Surrogate-model predictions for materials that may not exist (not simulated directly):

We ran ML-DFT-r2SCAN on CuNiRuTa (No. 186) and found that its shear modulus of elasticity is 81 GPa.
We ran ML-DFT-r2SCAN on Na2Hg2PoO6 (C2/m) and found that its electron effective mass m* is 0.54 mₑ.
We ran ML-DFT-r2SCAN on LuBiO3 (C2/c) and found that its shear modulus of elasticity is 43.6 GPa.
We ran ML-DFT-HSE06 on C₄CaMg₃O₁₂ (No. 148) and found that its predicted band gap is 7.21 eV.
We ran ML-DFT-r2SCAN on Ag₂Te₃V₂ (No. 194) and found that its shear modulus of elasticity is 22.7 GPa.
When Ca₃IrZn₃ (No. 12) is calculated with ML-DFT-r2SCAN, the bulk modulus B0 is 46.4 GPa.
When BaCaSi (No. 216) is calculated with ML-r2SCAN+rVV10, the bulk modulus B0 is 30.9 GPa.
When the HgI₂(001)/Cu₃VSe₄(100) heterojunction is calculated with ML-r2SCAN+rVV10 with HSE06 band edges, the valence-band offset (HgI₂ minus Cu₃VSe₄) is -1.24 eV.